{"compound": "ZrZnPN", "space_group": "R-3m", "system": "at 300 K", "method": "ML-DFT-r2SCAN", "lattice thermal conductivity without isotope scattering [W/mK]": 7.6}
{"compound": "Y₂MgF₁₂", "space_group": "P1̄", "system": "calculated at 300 K", "method": "ML-r²SCAN+rVV10", "lattice thermal conductivity without isotope scattering [W/mK]": 1.60}
{"compound": "MgHfSb2O8", "space_group": "Cmmm", "system": "at 300 K", "method": "ML-DFT-r2SCAN", "lattice thermal conductivity without isotope scattering [W/mK]": 21.3}
{"compound": "SnV2O6", "space_group": "C2/m", "system": "at 300 K", "method": "ML-r²SCAN+rVV10", "lattice thermal conductivity without isotope scattering [W/mK]": 11.0}
{"compound": "Y₃GaO₆", "space_group": "Cmc2₁", "system": "calculated at 300 K", "method": "ML-DFT-r2SCAN", "lattice thermal conductivity without isotope scattering [W/mK]": 5.7}
{"compound": "ordered InTe₀.₅Se₀.₅", "space_group": "R3m", "system": "calculated at 300 K", "method": "ML-DFT-r2SCAN", "lattice thermal conductivity without isotope scattering [W/mK]": 4.8}
{"compound": "CrCd₂AlS₄", "space_group": "I4̄", "method": "ML-DFT-r2SCAN", "average LTC at 300 K excluding isotope scattering, from r2SCAN Boltzmann transport calculations [W/mK]": 4.4}
{"compound": "Ba₄NiTc₂O₁₂", "space_group": "R3̄m", "system": "calculated at 300 K", "method": "ML-r²SCAN+U", "lattice thermal conductivity without isotope scattering [W/mK]": 2.74}
{"compound": "La₃SbS₆", "space_group": "Cmc2₁", "method": "ML-r²SCAN+rVV10", "average LTC at 300 K excluding isotope scattering, from r2SCAN Boltzmann transport calculations [W/mK]": 1.19}
{"compound": "Ba₂CdMnO₄", "space_group": "P3₁21", "system": "calculated at 300 K", "method": "ML-r²SCAN+U", "lattice thermal conductivity without isotope scattering [W/mK]": 1.78}
{"compound": "C₃F", "space_group": "R3̄m", "system": "temperature: 300", "method": "ML-r²SCAN+rVV10", "average LTC at 300 K excluding isotope scattering, from r2SCAN Boltzmann transport calculations [W/mK]": 148}
{"compound": "Zn₅O₄S", "space_group": "R3m", "system": "calculated at 300 K", "method": "ML-DFT-r2SCAN", "lattice thermal conductivity without isotope scattering [W/mK]": 26.9}
{"compound": "MgMn₄Co₈Ge₃O₂₄", "space_group": "Cm", "system": "calculated at 300 K", "method": "ML-r²SCAN+U", "lattice thermal conductivity without isotope scattering [W/mK]": 14.6}
{"compound": "Mn13Fe11O32", "space_group": "P-1", "system": "at 300 K", "method": "ML-r²SCAN+U", "lattice thermal conductivity without isotope scattering [W/mK]": 6.1}
{"compound": "MoTeS", "space_group": "P-3m1", "method": "ML-r²SCAN+rVV10", "average LTC at 300 K excluding isotope scattering, from r2SCAN Boltzmann transport calculations [W/mK]": 31.5}
{"compound": "ZrAuTl", "space_group": "F4̄3m", "system": "temperature: 300", "method": "ML-DFT-r2SCAN", "average LTC at 300 K excluding isotope scattering, from r2SCAN Boltzmann transport calculations [W/mK]": 9.3}
{"compound": "Lu2GeO5", "space_group": "Pnma", "system": "at 300 K", "method": "ML-DFT-r2SCAN", "lattice thermal conductivity without isotope scattering [W/mK]": 8.7}
{"compound": "Ti₂Mn₃Cr₁₀Fe₅O₃₀", "space_group": "P2₁", "system": "calculated at 300 K", "method": "ML-r²SCAN+U", "lattice thermal conductivity without isotope scattering [W/mK]": 10.4}
{"compound": "Li₂ScSbTe₄", "space_group": "I4̄2m", "method": "ML-DFT-r2SCAN", "average LTC at 300 K excluding isotope scattering, from r2SCAN Boltzmann transport calculations [W/mK]": 1.22}
{"compound": "LiBaGdO₃", "space_group": "Cmcm", "method": "ML-DFT-r2SCAN", "average LTC at 300 K excluding isotope scattering, from r2SCAN Boltzmann transport calculations [W/mK]": 3.2}
{"compound": "K₃BSi₂O₇", "space_group": "P6₃/mmc", "system": "calculated at 300 K", "method": "ML-DFT-r2SCAN", "lattice thermal conductivity without isotope scattering [W/mK]": 1.74}
{"compound": "ScGaCO", "space_group": "R3̄m", "system": "temperature: 300", "method": "ML-DFT-r2SCAN", "average LTC at 300 K excluding isotope scattering, from r2SCAN Boltzmann transport calculations [W/mK]": 13.3}
{"compound": "Ga2ZrO5", "space_group": "Pnnm", "method": "ML-DFT-r2SCAN", "average LTC at 300 K excluding isotope scattering, from r2SCAN Boltzmann transport calculations [W/mK]": 2.72}
{"compound": "LuGeTe₃", "space_group": "P3̄1m", "system": "calculated at 300 K", "method": "ML-DFT-r2SCAN", "lattice thermal conductivity without isotope scattering [W/mK]": 2.78}
{"compound": "Sr2BeSbN", "space_group": "P21/m", "system": "at 300 K", "method": "ML-r²SCAN+rVV10", "lattice thermal conductivity without isotope scattering [W/mK]": 4.9}
{"compound": "Cs₂HfTiCr₄O₁₇", "space_group": "C2/c", "method": "ML-DFT-r2SCAN", "average LTC at 300 K excluding isotope scattering, from r2SCAN Boltzmann transport calculations [W/mK]": 0.77}
{"compound": "CdSrO₂", "space_group": "R3̄m", "system": "temperature: 300", "method": "ML-DFT-r2SCAN", "average LTC at 300 K excluding isotope scattering, from r2SCAN Boltzmann transport calculations [W/mK]": 5.5}
{"compound": "LiMgVO₄", "space_group": "Cmcm", "system": "calculated at 300 K", "method": "ML-DFT-r2SCAN", "lattice thermal conductivity without isotope scattering [W/mK]": 8.9}
{"compound": "LiMgPS₄", "space_group": "I4̄", "method": "ML-r²SCAN+rVV10", "average LTC at 300 K excluding isotope scattering, from r2SCAN Boltzmann transport calculations [W/mK]": 3.9}
{"compound": "LiNb2O3(OH)", "space_group": "P21/m", "system": "at 300 K", "method": "ML-DFT-r2SCAN", "lattice thermal conductivity without isotope scattering [W/mK]": 12.0}
{"compound": "K₂Te₂ (dipotassium ditelluride)", "space_group": "P6̄2m", "system": "calculated at 300 K", "method": "ML-DFT-r2SCAN", "lattice thermal conductivity without isotope scattering [W/mK]": 0.71}
{"compound": "Ag₄FeGe₂S₇", "space_group": "C2", "system": "calculated at 300 K", "method": "ML-DFT-r2SCAN", "lattice thermal conductivity without isotope scattering [W/mK]": 0.51}